Ti₃C₂Cl₂/BiOCl monolayer junction; ML-r²SCAN+rVV10 with HSE06 band edges (remark: this method failed a lab check); electron injection barrier: -0.02 eV
Co₈₁N₁₉ glass; ML-DFT (r2SCAN) (remark: a learned potential made the glass); material density: 8.19 g/cm^3